Neural-network predictions for materials that may not exist

crystal	symmetry	functional	estimated E_gap [eV]
RaHSi₂B₂O₈F	Cm	ML-DD-r2SCANH with spin-orbit coupling	9.6
Pd5Sr4Be9	P4/mmm	ML-HSE06 hybrid DFT	0.0